Estimates from a network trained on simulations for materials that may not exist (not simulated directly).

Calculations on W2MoGa (P4/nmm, tetragonal) with ML-r²SCAN yield an elastic constant (C11) of 421 GPa.

Calculations on YLuHf2VPO12 (P-1) with ML-r2SCAN+U yield an elastic constant (C11) of 232 GPa.

Calculations on Li2CePuSe4 (P2/m, monoclinic) with ML-r²SCAN yield an elastic constant (C11) of 76 GPa.

With ML-r2SCAN+rVV10, we obtain for Se2SnBi5 (Cmmm, orthorhombic) an elastic constant (C11) of 71 GPa.

With ML-r²SCAN, we obtain for YNiSn2 (P4/mmm, tetragonal) an elastic constant (C11) of 143 GPa.

With ML-r2SCAN+rVV10, we obtain for AlBr3 (aluminium tribromide) (C2/m, monoclinic) an elastic constant (C11) of 56 GPa.

With ML-r²SCAN, we obtain for Mg6Ag3B2Ir6N (P2/m, monoclinic) an elastic constant (C11) of 272 GPa.

With ML-r²SCAN, we obtain for K4V2O5S2 (P6_322, hexagonal) an elastic constant (C11) of 49 GPa.

Calculations on MgZrCoRh (F-43m, cubic) with ML-r²SCAN yield an elastic constant (C11) of 196 GPa.

With ML-r²SCAN, we obtain for Er2SiO4S (Cmce, orthorhombic) an elastic constant (C11) of 237 GPa.

Calculations on Ga8Sn3 (C2/m, monoclinic) with ML-r²SCAN yield an elastic constant (C11) of 77 GPa.

With ML-r²SCAN, we obtain for Sr4RuZn3 (Pmm2, orthorhombic) an elastic constant (C11) of 49 GPa.